V5Mo5Si6 (space group Amm2); ML-r²SCAN; predicted band gap: 0.00 eV
NaAsSeS (space group Pm); ML-r2SCAN+rVV10; effective mass of holes: 0.55 m_e
amorphous SiYAlLaON (18.7 at.% Si, 10 at.% Y, 8.4 at.% Al, 2.8 at.% La, 42.1 at.% O and 18 at.% N); an ML model of a learned potential; density: 3.79 g/cm³
CrCo₂Ga contact on 6H-SiC (000-1); ML-r²SCAN; γ_int: 2.25 J m-2